Rough figures, taken from calculations and perturbed at random.

Result for substitutional Ga on the Al site neighboring substitutional Zr on the Al site in alpha-alumina (remark: some electrons of Ga_Al–Zr_Al(-2) may be the host's own), approximate r²SCAN level, (2-/-) level relative to the valence band maximum: 6.69 eV.
As for substitutional B on the Ga site neighboring substitutional Mn on the Ga site in wurtzite gallium nitride (P63mc), the association energy (energy cost of separating the pair) for B_Ga^0 + Mn_Ga^- -> (B_Ga–Mn_Ga)^- with approximate r²SCAN comes out at 0.20 eV.
Using approximate HSE06, we find that the solute segregation energy ΔE_seg referenced to a bulk-like site in Si for an interfacial N_Ge or N_Si defect in the Si0.75Ge0.25/Si(110) heterostructure (at a coverage of 1.19 × 10¹⁴ atoms cm⁻²) (remark: another sort of site lies lower; the alloy is an ordered stand-in) is -0.2 eV.
The E(dopant in AlAs) − E(dopant in GaAs) that approximate HSE06 assigns to Cd in place of Al or Ga at the interface of AlAs on GaAs(001) (1.56×10¹⁴ per cm²) is about 0.12 eV.
For the vacancy formation energy (Evf) of diffusion of Au-site Zr via Au vacancies in fcc gold, approximate r²SCAN yields about 0.47 eV.
In approximate HSE06, the (0/+) level's depth below the conduction band minimum associated with Ga on Al's site next to Li on Al's site in wurtzite AlN (P63mc) is 4.84 eV.
If approximate r²SCAN is used for diffusion of Y-site B via Y vacancies in rhombohedral yttrium oxyfluoride (q=-3) (remark: The lowest form's or the saddle's largest moves, in the smaller cell and then in HSE06, add up to over 0.8 Å, so HSE06's value is less sure), the resulting upper bound on the 3D migration barrier is about 4.3 eV.
If you need the valence band offset Ev(Si0.90625Sn0.09375) − Ev(Si0.8125Ge0.1875) for the junction between Sn0.09375Si0.90625 and Ge0.1875Si0.8125, pseudomorphic on Si0.5Ge0.5(001), approximate HSE06 + SOC gives 0.00 eV.
Using approximate r²SCAN+rVV10 with HSE06 band edges, we find that the p-type SBH for the Fd-3m TiW(110) [bcc (110)]/Pm-3m LaAlO3(110) contact (remark: this method failed a lab check: a barrier's change between two metals on one substrate) is 4.12 eV.
[approximate HSE06] The metastable (0/+) level relative to the valence band maximum for Sn at a substitutional site neighboring an interstitial H atom in c-silicon is 0.75 eV.
Here the p-type SBH for the P213 CoSi(100)/Fm-3m SnF3(100) contact (remark: this method failed a lab check: a barrier's change between two metals on one substrate) is given by approximate r²SCAN+rVV10 with HSE06 band edges as about 2.2 eV.
If approximate r²SCAN+rVV10 with HSE06 band edges is used for R-3m Tl2O(0001)/P21/c Ca3WO6(001), the resulting valence band offset Ev(Tl2O) − Ev(Ca3WO6) is about 2.12 eV.
Within the approximate r²SCAN approximation, the most negative segregation energy for Cr in Ru at 450 K takes the value about -0.4 eV.
